The indium–tin anti-site defect pair in SnIn2O2 (space group I4/mmm) (charge: 0) was studied in ML-r²SCAN, where its antisite pair formation energy (nearby sites) equals 0.53 eV. The silicon–nickel anti-site defect pair in TaNi2Si (space group Pmc2_1) (charge: 0) was studied in ML-r²SCAN, where its antisite pair formation energy (nearby sites) equals 1.78 eV.